# Properties predicted by machine learning for materials that may not exist (not simulated directly)

crystal, symmetry, case, theory, remark, ionization potential [eV]
Cr2TbKO8, P2_12_12_1, "(001) surface plane, from the bulk band edges", ML-r²SCAN, 4f levels left out, 7.69
Ir2P2O7, P2_1/c, "(010) surface plane, from the bulk band edges", ML-r²SCAN, -, 6.08
Na2O2·8H2O, C2/c, "(100) surface, from the bulk band edges", ML-HSE06, -, 5.57
lead(IV) fluoride (PbF4), Fdd2, "(010) surface plane, from the bulk band edges", ML-HSE06, -, 11.77
Zn2MgO4, I4_1/a, "(101) surface plane, from the bulk band edges", ML-r²SCAN, -, 5.60
SrCuGd2N6, P-1, "(1-11) surface plane, from the bulk band edges", ML-HSE06, -, 3.82
FeVSi2O6, Pbcn, "(110) surface, from the bulk band edges", ML-r²SCAN, -, 4.86
CuY2SrO5, Pnma, "(100) surface plane, from the bulk band edges", ML-r²SCAN, -, 4.55
Ga2SrAs2, P2/m, "(100) surface plane, from the bulk band edges", ML-r2SCAN+rVV10, -, 3.45
BaSr2Lu6Cu3O15, P21, "(10-1) surface, from the bulk band edges", ML-HSE06, -, 5.27
IrSbS, P2_13, "(100) surface plane, from the bulk band edges", ML-HSE06, -, 5.84
Zn2ZrO4, Pbam, "(201) surface, from the bulk band edges", ML-HSE06, -, 7.08
In3PSe2Te, Pmn2_1, "(110) surface plane, from the bulk band edges", ML-r2SCAN+rVV10, -, 5.43
SnSe2O3Cl8, P-1, "(100) surface, from the bulk band edges", ML-HSE06, -, 7.98
GaPO4, P6222, "(10-12) surface, from the bulk band edges", ML-r²SCAN, -, 9.01
AlLi2F5, Cmcm, "(110) surface plane, from the bulk band edges", ML-HSE06, -, 10.15
CuSrF4, I4/mcm, "(112) surface plane, from the bulk band edges", ML-r²SCAN, -, 7.36
Zn3Bi2Te6, I4/mmm, "(112) surface, from the bulk band edges", ML-r²SCAN, -, 4.90
ZnF2, P21/c, "(010) surface, from the bulk band edges", ML-r²SCAN, -, 8.81
GaIn2La3Ba9S18, R-3c, "(01-12) surface plane, from the bulk band edges", ML-HSE06, -, 4.78
ScPS3, Pnma, "(101) surface plane, from the bulk band edges", ML-r2SCAN+rVV10, -, 5.64
TaCrCa2O6, P2, "(011) surface plane, from the bulk band edges", ML-HSE06, -, 5.30
Ga10Ra5Se8S12, P-1, "(010) surface plane, from the bulk band edges", ML-HSE06, -, 5.84
Tm2Te2Se, R-3m, "(01-12) surface, from the bulk band edges", ML-r2SCAN+rVV10, 4f levels left out, 5.47